diyttrium triselenide: ML-estimated χ = 3.7 eV